Surrogate-model predictions

When the Ni2Si(001)/ZrB12(100) interface is calculated with surrogate r2SCAN+rVV10, the work of separation is 3.47 J/m².

We ran surrogate r2SCAN+rVV10 on the Tb(0001)/Ta2C(10-10) interface and found that its work of separation is 4.59 J/m².

When P4/nmm ZrS(001) on Pm-3m TbHg(111) is calculated with surrogate r2SCAN+rVV10, the work of separation is 1.49 J/m².

We ran surrogate r2SCAN+rVV10 on the Pt(100)/Sr4As2O(001) interface (remark: this method failed a lab check: work of separation) and found that its work of separation is 2.18 J/m².

We ran surrogate r2SCAN+rVV10 on the NiAl(110)/BiOBr(001) interface (remark: this method failed a lab check: work of separation) and found that its work of separation is 0.27 J/m².

We ran surrogate r2SCAN+rVV10 on the ZrPtGe(001)/MgSe(100) interface (remark: this method failed a lab check: work of separation) and found that its work of separation is 1.02 J/m².

We ran surrogate r2SCAN+rVV10 on the SrGa4(112)/TiGa3(001) interface and found that its work of separation is 2.09 J/m².

When the Ti2GaN(0001)/Nb5N6(0001) interface is calculated with surrogate r2SCAN+rVV10, the work of separation is 2.3 J/m².

We ran surrogate r2SCAN+rVV10 on the PtF4(110)/SnSe2(0001) interface and found that its work of separation is 0.26 J/m².

We ran surrogate r2SCAN+rVV10 on the Cu(111)/YPt2(100) interface and found that its work of separation is 2.93 J/m².

When the Tl2O(0001)/SnF3(111) interface is calculated with surrogate r2SCAN+rVV10, the work of separation is 0.27 J/m².

When CuAu(101)/Mo-terminated rhombohedral MoB2-structured MoB2(0001) is calculated with surrogate r2SCAN+rVV10 (remark: this method has passed no lab check, and failed one on pairs that react), the work of separation is 3.72 J/m².

When the PtSb(10-10)/NaCl(100) interface is calculated with surrogate r2SCAN+rVV10 (remark: this method failed a lab check: work of separation), the work of separation is 0.23 J/m².

We ran surrogate r2SCAN+rVV10 on P42/mnm RuO2(101) on Im-3m W(100) and found that its work of separation is 4.94 J/m².

When the V3S(101)/B(01-12) interface is calculated with surrogate r2SCAN+rVV10 (remark: this method failed a lab check: work of separation), the work of separation is 4.01 J/m².

When the TaN(10-11) [P-62m]/Rb2PtS2(001) interface is calculated with surrogate r2SCAN+rVV10 (remark: this method failed a lab check: work of separation), the work of separation is 0.46 J/m².